Machine-learning estimates, not calculations

## Ni3Se2(10-11) on top of AgSbF6(100)
ML-estimated r2SCAN+rVV10 results
remark: this method failed a lab check: work of separation
interfacial work of separation: 0.7 J/m^2

## Zr-terminated 211 MAX-type Zr2SnC(0001) covered by Ti(0001)
ML-estimated r2SCAN+rVV10 results
remark: this method has passed no lab check, and failed one on pairs that react
interfacial work of separation: 3.9 J/m^2